Estimates, from a fitted model

Columns: ML-estimated modulus of compression [gigapascals]; ML-estimated Debye temperature θ_D [K]; ML-estimated Young's modulus [GPa]; ML-estimated volume per atom [Å³]
Ti4BaCu3O12 is 180 550 240 10.6
W2O is 320 340 290 12.6
Eu2P4Au3 is 68 210 90 21
NiGeB6 is 180 760 290 8.9
Tb2S0.1O2.9 [Ia-3] is 140 390 170 15.6
Ca1.1Sr0.987Fe0.01Zn0.002C2O5.901 is 75 440 80 12.3
TeAgSb2 is 51 170 52 27
Ce0.3La0.7B6 is 170 720 300 10.3
W0.98S0.02 is 320 370 380 15.8
CoMg2H6 is 71 680 140 7.3
GeIO is 20 170 31 26
Ir2Mo3O is 340 370 330 13.6
Co12ZrSm2P9 is 180 490 260 12.7
Ho2Ti4Ni2C3N10 is 160 500 190 11.2
Mg0.96Cd0.04SO4 is 65 580 110 11.3
Sn2Tl2Te5 is 21 130 30 34
CeSi2P2 is 80 400 130 20
WSm2CsO6 is 110 310 120 15.6
CrAs2 is 120 430 200 16.1
YCaC4N7 is 66 440 80 13.8
ordered Nb0.5Ta0.5F5 is 15 230 32 14.7
FeGa12 is 72 290 100 17.3
ScP3SnO10 is 48 420 80 14.1
MnNa2H4I2O10 is 36 300 47 11.9